ML-r²SCAN with spin–orbit coupling gives LiCuGa2Te4 (space group I-4, #82) a valence spin splitting of 0.14 meV.
ML-r²SCAN with spin–orbit coupling gives CsRbSiTe3 (space group C2/m, #12) a valence spin splitting of 0.00 meV.
ML-r²SCAN with spin–orbit coupling gives OBiF6 (space group R-3) a valence spin splitting of 0.00 meV.
ML-r²SCAN with spin–orbit coupling predicts that Ca2Zn7F18 (space group P-1, #2) has a valence spin splitting of 0.00 meV.
ML-r²SCAN with spin–orbit coupling predicts that Fr2Ca2AlGaF12 (space group P21) has a valence spin splitting of 2.92 meV.
ML-r²SCAN with spin–orbit coupling predicts that HgCd2BeTe4 (space group P21, #4) has a valence spin splitting of 0.26 meV.
ML-r²SCAN with spin–orbit coupling predicts that RbLiPbO3 (space group P21/m, #11) has a valence spin splitting of 0.00 meV.
ML-r²SCAN with spin–orbit coupling predicts that Y3In3Pb6Se10S5 (space group Cmc21, #36) has a valence spin splitting of 4.86 meV.
ML-r²SCAN with spin–orbit coupling predicts that NaErSe2 (space group P2/c, #13) has a valence spin splitting of 0.00 meV.
ML-r²SCAN with spin–orbit coupling predicts that Sn(TaO3)2 (space group P21/c) has a valence spin splitting of 0.00 meV.
ML-r²SCAN with spin–orbit coupling gives Mg2Te3SeF20 (space group Ibam) a valence spin splitting of 0.00 meV.
ML-r²SCAN with spin–orbit coupling predicts that Tl2BiUO6 (space group Fm-3m, #225) has a valence spin splitting of 0.00 meV.
ML-r²SCAN with spin–orbit coupling gives ScBO3 (scandium borate) (space group Cmmm, #65) a valence spin splitting of 0.00 meV.
ML-r²SCAN with spin–orbit coupling predicts that RbCuHgS2 (space group I-4m2, #119) has a valence spin splitting of 0.09 meV.
ML-r²SCAN with spin–orbit coupling gives TlPaTiO5 (space group C2/c, #15) a valence spin splitting of 0.00 meV.
ML-r²SCAN with spin–orbit coupling predicts that K2HfMn2O7 (space group C2/c, #15) has a valence spin splitting of 0.00 meV.
ML-r²SCAN with spin–orbit coupling gives Sr2InNbO6 (space group P21/c) a valence spin splitting of 0.00 meV.
ML-r²SCAN with spin–orbit coupling gives Te2SeSb2 (space group Cmc21, #36) a valence spin splitting of 86.56 meV.
ML-r²SCAN with spin–orbit coupling gives Cd2GeO4 (cadmium orthogermanate) (space group R-3, #148) a valence spin splitting of 0.00 meV.
ML-r²SCAN with spin–orbit coupling predicts that Pt4B6O12S (space group C2/m, #12) has a valence spin splitting of 0.00 meV.
ML-r²SCAN with spin–orbit coupling predicts that CaB2S4O16 (space group C2/c, #15) has a valence spin splitting of 0.00 meV.
ML-r²SCAN with spin–orbit coupling gives K2MoO4 (space group R-3) a valence spin splitting of 0.00 meV.
ML-r²SCAN with spin–orbit coupling predicts that Be2CON2 (space group Pmc21, #26) has a valence spin splitting of 0.02 meV.
ML-r²SCAN with spin–orbit coupling gives FrReO2F4 (space group P-421m, #113) a valence spin splitting of 2.32 meV.
ML-r²SCAN with spin–orbit coupling predicts that Ca2GeF8 (space group I-42m, #121) has a valence spin splitting of 0.09 meV.
ML-r²SCAN with spin–orbit coupling gives Sr4Sb2S (space group I4/mmm, #139) a valence spin splitting of 0.00 meV.
ML-r²SCAN with spin–orbit coupling predicts that CdGa2Se2S2 (space group C2, #5) has a valence spin splitting of 0.28 meV.
ML-r²SCAN with spin–orbit coupling gives Na6Pa2CN8 (space group C2/m, #12) a valence spin splitting of 0.00 meV.
ML-r²SCAN with spin–orbit coupling gives C6H8KVO4 (space group C2/c) a valence spin splitting of 0.00 meV.
ML-r²SCAN with spin–orbit coupling gives Ac2As4H4SeS4 (space group R-3m, #166) a valence spin splitting of 0.00 meV.
ML-r²SCAN with spin–orbit coupling gives Fr2Mg3Br8 (space group C2/m, #12) a valence spin splitting of 0.00 meV.
ML-r²SCAN with spin–orbit coupling predicts that Tl2SrSnCl6 (space group P-1, #2) has a valence spin splitting of 0.00 meV.